Calculated results with some random noise added

compound  system  method  remark  result
α-Al2O3  N in place of one O atom next to a Cu_i interstitial  approximate HSE06  -  +2/+1 thermodynamic level below the CBM 6.43 eV
monoclinic HfO2  barium replacing a hafnium atom paired with barium at a hafnium site  approximate HSE06  Ba_Hf–Ba_Hf(-2) has rearranged away from the named sites  -2/-4 level, VBM-referenced 2.22 eV